Estimated by a model fitted to DFT

crystal  functional  remark  work of separation W_sep [J m⁻²]
YOF(0001) with a HfC(100) overlayer  ML-estimated r2SCAN+rVV10  this method failed a lab check: work of separation  0.92
NiMnSb(110) with an In(110) overlayer  ML-estimated r2SCAN+rVV10  -  1.53
BeO(10-10) with a LaCuOSe(100) overlayer  ML-estimated r2SCAN+rVV10  -  0.98
InGaP2(001) [zincblende (100)] with a HoMg(100) overlayer  ML-estimated r2SCAN+rVV10  this method failed a lab check: work of separation  2.93